Machine-learning estimates for materials that may not exist.

SiGe2O6 (No. 15), (001) surface plane | ML-RPBE | adsorption energy of O by RPBE 3.1 eV